Rough figures, taken from calculations and perturbed at random

approximate HSE06 run on m-HfO2, N_O-H_i complex finished: binding energy (positive if they attract) (Fermi level at the conduction band's bottom) = 0.09 eV